Values estimated by a neural network for known or invented materials (not simulated directly):

Within ML-r²SCAN+rVV10 with HSE06 band edges, P-3m1 ZrTe2(0001) on C2/m As2Te3(001) (remark: this method failed a lab check) is found to have an electron barrier of 0.57 eV.